Estimated by a model fitted to DFT

ML-r2SCAN+rVV10 run on α-W(110)/tetragonal Hf2Ge(101) junction finished: work of separation = 4.14 J/m²